According to ML-r²SCAN+rVV10, V-terminated V3Si(111) with an Ag(111) overlayer (remark: this method failed a lab check) has a work of separation W_sep of 2.6 J m⁻².

At the ML-HSE06 level, Ta3Co3Si5C2 (Pm, #6) shows a predicted band gap of 0.0 eV.

At the ML-r²SCAN+rVV10 level, Tl3AsSe3 (R3m, #160) shows a G of 9 GPa.

At the ML-r²SCAN+U level, RbCo(SeO4)2 (P-1, #2) shows an effective mass of a hole (m*_h) of 6 m_e.